Formula, Symmetry, Method, Result
Ti12Ge17As7, Amm2, ML-DFT (r2SCAN), states at Fermi level 0.292 per eV per atom
Rb2MgICl5, I4mm, ML-r2SCAN+rVV10, electron mass (along c) 1.43 m_e
ZnB12Si4O27, P-3, ML-hybrid DFT (HSE06), estimated least direct gap 7.76 eV
Rh3SnAl2, P4/mmm, ML-DFT (r2SCAN), Young's modulus 217 GPa